Estimated by a model fitted to DFT

Pm-3m PdCu3(110) on Pnma NiSi(001) / estimated r²SCAN+rVV10 / work of separation 3.53 J/m²
cubic VFeSb(100)/cubic Rb2O(111) junction / estimated r²SCAN+rVV10 / work of separation 1.13 J/m²
C2/m TaSb2(20-1) on Fm-3m NdSe(100) / estimated r²SCAN+rVV10 / work of separation 1.36 J/m²
orthorhombic Ag3AsS4(010)/tetragonal Ag2BaGeS4(110) junction / estimated r²SCAN+rVV10 / work of separation 0.53 J/m²
C2/m Pt3Si(10-1) on Pm-3m NbIr3(100) / estimated r²SCAN+rVV10 / work of separation 4.63 J/m²
hexagonal MoS2(0001)/tetragonal PbTiO3(100) junction / estimated r²SCAN+rVV10 / work of separation 0.57 J/m²
hexagonal HfB2(10-11)/body-centered cubic Ta(100) junction / estimated r²SCAN+rVV10 / work of separation 4.13 J/m²
cubic TiC(100)/orthorhombic K2SO4(001) junction / estimated r²SCAN+rVV10 (remark: this method failed a lab check: work of separation) / work of separation 0.32 J/m²
cubic MgPd(111)/rhombohedral RbTmS2(0001) junction / estimated r²SCAN+rVV10 (remark: this method failed a lab check: work of separation) / work of separation 0.46 J/m²
cubic TiC(100)/ζ-Fe2N-type V2C(010) junction / estimated r²SCAN+rVV10 / work of separation 3.61 J/m²
Fd-3m LuIr2(100) on I4/mmm Hf3Te2(001) / estimated r²SCAN+rVV10 / work of separation 1.57 J/m²
tetragonal CoPt(001)/rutile-type RuO2(100) junction / estimated r²SCAN+rVV10 / work of separation 3.11 J/m²
hexagonal LiO(10-10)/orthorhombic CuSbS2(001) junction / estimated r²SCAN+rVV10 / work of separation 0.37 J/m²
hexagonal NbN(10-10)/rhombohedral Ni3Se2(01-12) junction / estimated r²SCAN+rVV10 / work of separation 0.39 J/m²
bct In(001)/cubic PtSn2(111) junction / estimated r²SCAN+rVV10 / work of separation 1.05 J/m²
P6/mmm MgB2(0001) on R-3m Ti8C5(01-15) / estimated r²SCAN+rVV10 / work of separation 5.09 J/m²